Properties predicted by machine learning for possibly hypothetical materials (not calculations)

Calculations on YThAs2 in I4_1/amd, no. 141 with ML-r²SCAN+rVV10 (remark: without LO-TO splitting) yield a maximum zone-center phonon frequency (no LO-TO splitting) of 190 cm⁻¹.
With ML-r²SCAN+rVV10, we obtain for Sr2YAgS4 in P2/m (remark: without LO-TO splitting) a maximum zone-center phonon frequency (no LO-TO splitting) of 289 cm⁻¹.
With ML-r²SCAN, we obtain for YCoP3 in I4mm (remark: without LO-TO splitting) a maximum zone-center phonon frequency (no LO-TO splitting) of 425 cm⁻¹.
With ML-r²SCAN+rVV10, we obtain for MnHfSe4 in P2/m (remark: without LO-TO splitting) a maximum zone-center phonon frequency (no LO-TO splitting) of 267 cm⁻¹.
Calculations on YTi3Al2 in I4, no. 79 with ML-r²SCAN (remark: without LO-TO splitting) yield a maximum zone-center phonon frequency (no LO-TO splitting) of 340 cm⁻¹.
With ML-r²SCAN+U, we obtain for NiCrO4 in R-3, no. 148 (remark: without LO-TO splitting) a maximum zone-center phonon frequency (no LO-TO splitting) of 973 cm⁻¹.
With ML-r²SCAN+U, we obtain for Cs2TiF8 in C2/m, no. 12 (remark: without LO-TO splitting) a maximum zone-center phonon frequency (no LO-TO splitting) of 742 cm⁻¹.
With ML-r²SCAN+U, we obtain for SrTbRhSnO6 in Pc, no. 7 (remark: without LO-TO splitting) a maximum zone-center phonon frequency (no LO-TO splitting) of 684 cm⁻¹.
With ML-r²SCAN+U, we obtain for Rb2Ni3AgF11 in Pa-3, no. 205 (remark: without LO-TO splitting) a maximum zone-center phonon frequency (no LO-TO splitting) of 526 cm⁻¹.
Calculations on Nb5Ga3B in P63/mcm with ML-r²SCAN (remark: without LO-TO splitting) yield a maximum zone-center phonon frequency (no LO-TO splitting) of 586 cm⁻¹.
Calculations on HoOBr in P4/nmm, no. 129 with ML-r²SCAN (remark: without LO-TO splitting) yield a maximum zone-center phonon frequency (no LO-TO splitting) of 553 cm⁻¹.
With ML-r²SCAN, we obtain for LaCoC2 in Cc, no. 9 (remark: without LO-TO splitting) a maximum zone-center phonon frequency (no LO-TO splitting) of 1330 cm⁻¹.
Calculations on LiAgGa2O4 in Pc with ML-r²SCAN (remark: without LO-TO splitting) yield a maximum zone-center phonon frequency (no LO-TO splitting) of 734 cm⁻¹.
Calculations on Co6TeSeS16 in R-3m, no. 166 with ML-r²SCAN+U+rVV10 (remark: without LO-TO splitting) yield a maximum zone-center phonon frequency (no LO-TO splitting) of 414 cm⁻¹.
Calculations on Cu3Cr4O12 in P4/nmm, no. 129 with ML-r²SCAN+U (remark: without LO-TO splitting) yield a maximum zone-center phonon frequency (no LO-TO splitting) of 814 cm⁻¹.
With ML-r²SCAN+rVV10, we obtain for GaSiB in R-3m, no. 166 (remark: without LO-TO splitting) a maximum zone-center phonon frequency (no LO-TO splitting) of 732 cm⁻¹.